Formula; Space group; Theory; ΔE_f [eV atom⁻¹]
Cu5FS4; P1, no. 1; ML-r²SCAN+rVV10; -0.44